Within ML-r2SCAN and r2SCAN+rVV10, monoclinic Hg2Ga6Mg3GeS16 (space group P21/c) is found to have a static permittivity of 9.8.
rhombohedral Rh4Mg3Sb (space group R-3m) was studied in ML-r2SCAN, where its estimated band gap equals 0.00 eV.
monoclinic UAg2Rb2Te4 (space group C2/m) was studied in ML-r2SCAN+rVV10, where its mean electron mass equals 5.0 m_e.
Within ML-r2SCAN, monoclinic AgTiScHfO8(111) (space group P2/c) is found to have a surface energy of 1.02 J/m2.
I4/mcm CoSn2(101) on Pnnm PtO2(110) was studied in ML-r2SCAN+rVV10 with HSE06 band edges (remark: this method failed a lab check), where its electron barrier equals 0.95 eV.
Within ML-HSE06, monoclinic PdNi9MnCa2O20 (space group C2/m) is found to have an electronic permittivity of 5.89.
monoclinic ZnPt3B (space group Cc) was studied in ML-r2SCAN, where its plasma frequency equals 4.07 eV.
Within ML-r2SCAN, triclinic ReTi2Li8SrO11 (space group P-1) is found to have a static permittivity of 21.0.
Within ML-r2SCAN+rVV10, orthorhombic In3AsSe2S (space group Pmn21) is found to have a hole mass of 0.77 m_e.
Within ML-r2SCAN+rVV10, Pb(111) on top of rhombohedral oxyfluoride-type YOF(0001) (remark: this method failed a lab check) is found to have a work of separation of 0.31 J/m².
Within ML-r2SCAN, the (110) face of orthorhombic RbSrF3 (rubidium strontium fluoride) (space group Pnma) is found to have a surface energy of 0.44 J/m2.
A dilute Pt solute in Mg (space group R-3m) was studied in ML-r2SCAN+rVV10, where its heat of solution from its element equals -1.70 eV.
Neutral V_{As} in orthorhombic PdSr3As2 (space group Pnma) (As-rich chemical potentials) was studied in ML-r2SCAN+rVV10, where its defect formation energy equals 3.53 eV.
orthorhombic PtK2As(011) (space group Cmcm) was studied in ML-r2SCAN, where its surface energy equals 0.29 J/m2.
the Rh(111)/ML HfS2 contact was studied in ML-r2SCAN+rVV10 with HSE06 band edges (remark: this method failed a lab check), where its electron barrier equals 0.55 eV.
Within ML-HSE06, triclinic NbSeSCl2 (space group P-1) is found to have an estimated band gap of 2.19 eV.